- La0.85Mg0.15B6.09: ML-estimated work function ~ 3.91 electron-volts